Machine-learning estimates, not calculations

silicon, Ga on interstitial sites [0]; ML-r2SCAN; rate-limiting migration barrier 1.07 eV